According to ML-r²SCAN, Ru$_6$Pd$_2$Cu$_3$Y$_8$O$_{29}$ (space group #3) has an estimated band-gap energy of 0.1 eV. At the ML-r²SCAN level, Li on a 6H-SiC(000$\bar{1}$) substrate shows an interface energy per unit area of 1.2 J/m2. At the ML-r²SCAN level, MgCu$_2$ on an InAlAs$_2$(001) substrate shows an interface energy per unit area of 0.5 J/m2. At the ML-r²SCANh level, GaBaLuO$_4$ (space group #160) shows an estimated band-gap energy of 4.4 eV. According to ML-r²SCAN+rVV10, amorphous Ge53Se38Te9 (remark: a learned potential made the glass) has a gravimetric density of 5.0 g/cm^3. According to ML-r²SCAN, Nb$_8$Al$_3$B$_{21}$Pd$_{12}$ (space group #47) has an estimated band-gap energy of 0.0 eV. According to ML-r²SCAN+rVV10 with HSE06 band edges, a Cd(10$\bar{1}$0) contact to ZrNCl monolayer (remark: this method failed a lab check) has a Φ$_{Bn}$ of 0.2 eV. At the ML-r²SCAN+rVV10 level, amorphous hafnium magnesium oxide (Hf$_{0.66}$Mg$_{0.34}$O$_{1.66}$) (remark: a learned potential made the glass) shows a modulus of elasticity of 145 GPa. According to ML-r²SCAN, amorphous Al$_2$O$_3$ with a crystalline VTaN$_2$ metal gate (remark: a learned potential made the glass) has a rigid work of separation of 1.7 J/m2. At the ML-r²SCAN+rVV10 level, the (001) surface of RhN$_3$Cl$_2$ (space group #2) shows a surface energy σ of 0.1 J/m2. At the ML-r²SCAN level, Al$_8$Rb$_3$CsBr$_{24}$F$_4$ (space group #4) shows a formation energy per atom of -1.8 eV per atom. At the ML-r²SCAN level, Ti$_6$CoLaZn$_{17}$Ge$_2$O$_{36}$ (space group #107) shows a shear modulus of 67 GPa. According to ML-r²SCAN, amorphous HfO$_2$ with a crystalline W$_3$YN$_4$ metal gate (remark: a learned potential made the glass; this method failed a lab check) has an effective work function (EWF) of 3.9 eV. At the ML-r²SCAN with HSE06 band edges level, BaSi$_6$ on a Cd$_2$SeTe(001) substrate (remark: this method failed a lab check) shows a Φ$_{Bn}$ of -0.4 eV. According to ML-r²SCAN, LaPtAu (space group Pmma) has an electron-phonon resistivity at 300 K of 35 uOhm cm. At the ML-HSE level, C$_{21}$H$_{16}$OS (space group #2) shows an optical permittivity ε$_{opt}$ of 3.2. At the ML-r²SCAN level, Y3ErSe6 (space group P21/m) shows a static dielectric constant ε$_0$ of 17. According to ML-r²SCAN, Si$_{13}$As$_9$ (space group #12) has an optical permittivity ε$_{opt}$ of 9. According to ML-r²SCAN, quasi-harmonic to first order, RhLaB$_2$O$_6$ (space group #8) has a direction-averaged linear expansion coefficient α$_L$(300 K) computed with the r2SCAN functional of 4 ×10⁻⁶ K⁻¹. At the ML-r²SCAN level, InZnNaAsP (space group #25) shows an estimated band-gap energy of 0.6 eV. At the ML-HSE06 + SOC level, GaAs0.75Sb0.25/Si0.28125Ge0.71875 on GaAs(110) (remark: this method failed a lab check) shows a band offset CBM(Si$_{0.28125}$Ge$_{0.71875}$) − CBM(GaAs$_{0.75}$Sb$_{0.25}$) of -0.1 eV. At the ML-r²SCAN level, TiZr$_2$SrSb$_2$O$_9$ (space group #18) shows a formation energy per atom of -2.8 eV per atom. At the ML-HSE level, vanadium at the Pt position in Pt$_2$BaS$_3$ (space group #92) (remark: further charges may be stable) shows an E(+1/0) - E$_{VBM}$ of 0.5 eV. At the ML-r²SCAN+rVV10 level, SrBr$_2$(H$_2$O)$_2$ in bilayer form (remark: this method failed a lab check) shows an energy per unit area required to separate the layers of 0.47 J/m2. According to ML-HSE, MoCs$_2$F$_8$ (space group #62) has an estimated band-gap energy of 3.9 eV. At the ML-HSE06 + SOC level, the InAsP (P content 87.5%)/InAlP (In content 93.75%) interface, strained to GaAs (001) (remark: this method failed a lab check) shows a band offset VBM(InAs$_{0.125}$P$_{0.875}$) − VBM(In$_{0.9375}$Al$_{0.0625}$P) of 0.2 eV. At the ML-r²SCAN+rVV10 level, SnPrKSe$_3$ (space group #156) shows a bulk modulus of 38 GPa. According to ML-r²SCAN, Na2Li2Mn2P2Te (space group I4mm) has a bulk modulus of 37 GPa. According to ML-r²SCAN, Al$_2$Ti$_2$C$_3$ (space group #164) has an unscreened plasma frequency ω$_p$ from the r²SCAN functional of 3.4 eV. According to ML-r²SCAN+rVV10, a ScGe(010)/Zr$_2$InN(0001) stack (remark: this method failed a lab check) has a work per unit area to separate the interface into two free surfaces of 2.8 J/m2. At the ML-HSE level, AuLaNa$_2$O$_4$ (space group #140) (remark: without LO-TO splitting) shows a top zone-centre optical mode of 611 cm-1. At the ML model of a learned potential level, a-SiAlScON (28.4 at.% Si, 6.5 at.% Al, 3.5 at.% Sc, 41.3 at.% O and 20.3 at.% N) shows a specific mass of 2.7 g/cm^3.